Values estimated by a neural network (not first-principles results).

At the ML-r2SCAN+U level, NaCuZn<sub>2</sub>F<sub>7</sub> (I4<sub>1</sub>, #80) shows a widest phononic band gap of 5 1/cm.